## CrN2 (P63/mmc)
ML-r²SCAN shifted to the HSE06 gap results
direct absorption onset at α = 1 μm⁻¹: 1.35 eV

## MgAl10O16 (P2/m)
ML-r²SCAN shifted to the HSE06 gap + SOC results
direct absorption onset at α = 1 μm⁻¹: 6.63 eV

## K2TlMoCl6 (Fm-3m)
ML-r²SCAN+U+rVV10 shifted to the HSE06 gap results
direct absorption onset at α = 1 μm⁻¹: 3.84 eV

## Cs2CaMgF6 (Cc)
ML-r²SCAN+U+rVV10 shifted to the HSE06 gap results
direct absorption onset at α = 1 μm⁻¹: 9.02 eV

## CeIrO3Cl (C2/m)
ML-r²SCAN+U shifted to the HSE06 gap results
direct absorption onset at α = 1 μm⁻¹: 1.73 eV

## H10B2N2 (Pc)
ML-r²SCAN+rVV10 shifted to the HSE06 gap results
direct absorption onset at α = 1 μm⁻¹: 7.76 eV

## Nb2Zn3P6RuO24 (P21)
ML-r²SCAN shifted to the HSE06 gap results
direct absorption onset at α = 1 μm⁻¹: 1.98 eV

## KTl2PaS4 (P2/m)
ML-r²SCAN+rVV10 shifted to the HSE06 gap results
direct absorption onset at α = 1 μm⁻¹: 2.58 eV

## Cs4Sc4TeSe7O32 (P3221)
ML-r²SCAN shifted to the HSE06 gap results
direct absorption onset at α = 1 μm⁻¹: 5.56 eV

## LiCaNpTe3 (Cmcm)
ML-r²SCAN+rVV10 shifted to the HSE06 gap results
direct absorption onset at α = 1 μm⁻¹: 1.68 eV

## Ba4YbGaP4O15 (R3m)
ML-r²SCAN shifted to the HSE06 gap results
direct absorption onset at α = 1 μm⁻¹: 2.69 eV

## CaAl2HfO6 (Pbcn)
ML-r²SCAN shifted to the HSE06 gap results
direct absorption onset at α = 1 μm⁻¹: 6.99 eV

## Rb3TlBe2F8 (P-3m1)
ML-r²SCAN shifted to the HSE06 gap results
direct absorption onset at α = 1 μm⁻¹: 6.50 eV

## TlCoScBr6 (C2)
ML-r²SCAN+U+rVV10 shifted to the HSE06 gap results
direct absorption onset at α = 1 μm⁻¹: 3.55 eV

## KRb2VAg2F12 (I4/m)
ML-r²SCAN shifted to the HSE06 gap results
direct absorption onset at α = 1 μm⁻¹: 2.89 eV

## SrGa2Si2O8 (P21/c)
ML-r²SCAN shifted to the HSE06 gap results
direct absorption onset at α = 1 μm⁻¹: 6.59 eV

## SrS2O5 (C2/c)
ML-r²SCAN+rVV10 shifted to the HSE06 gap results
direct absorption onset at α = 1 μm⁻¹: 5.04 eV

## NbP4O12 (P21)
ML-r²SCAN shifted to the HSE06 gap results
direct absorption onset at α = 1 μm⁻¹: 2.14 eV

## Hg2RhF7 (P21/c)
ML-r²SCAN shifted to the HSE06 gap results
direct absorption onset at α = 1 μm⁻¹: 2.86 eV

## Sr4FeWO8 (C2/m)
ML-r²SCAN+U shifted to the HSE06 gap results
direct absorption onset at α = 1 μm⁻¹: 2.41 eV

## Na2Cd3(SeO3)4 (P-1)
ML-r²SCAN shifted to the HSE06 gap results
direct absorption onset at α = 1 μm⁻¹: 5.24 eV

## Si2TeN2 (Cmc21)
ML-r²SCAN shifted to the HSE06 gap results
direct absorption onset at α = 1 μm⁻¹: 3.52 eV

## Li2ThUN4 (P2/m)
ML-r²SCAN shifted to the HSE06 gap + SOC results
direct absorption onset at α = 1 μm⁻¹: 2.48 eV

## Cs2RbAmI6 (Fm-3m)
ML-r²SCAN+rVV10 shifted to the HSE06 gap results
direct absorption onset at α = 1 μm⁻¹: 1.93 eV

## TlGdSiS4 (P-1)
ML-r²SCAN+rVV10 shifted to the HSE06 gap results
direct absorption onset at α = 1 μm⁻¹: 3.50 eV

## Ag5ScF8 (I-4)
ML-r²SCAN shifted to the HSE06 gap results
direct absorption onset at α = 1 μm⁻¹: 3.24 eV

## LaMoO4I (P21/c)
ML-r²SCAN shifted to the HSE06 gap results
direct absorption onset at α = 1 μm⁻¹: 2.98 eV

## ScNHBr (P63mc)
ML-r²SCAN+rVV10 shifted to the HSE06 gap results
direct absorption onset at α = 1 μm⁻¹: 4.36 eV

## BaLaAlTe4 (P21/m)
ML-r²SCAN+rVV10 shifted to the HSE06 gap results
direct absorption onset at α = 1 μm⁻¹: 2.24 eV

## Rb2AgCaI5 (Cmc21)
ML-r²SCAN+rVV10 shifted to the HSE06 gap results
direct absorption onset at α = 1 μm⁻¹: 3.98 eV

## Si20H30N8O8 (P-1)
ML-r²SCAN+rVV10 shifted to the HSE06 gap results
direct absorption onset at α = 1 μm⁻¹: 4.71 eV

## Np2PtBr8Cl2 (I-4)
ML-r²SCAN+rVV10 shifted to the HSE06 gap results
direct absorption onset at α = 1 μm⁻¹: 2.36 eV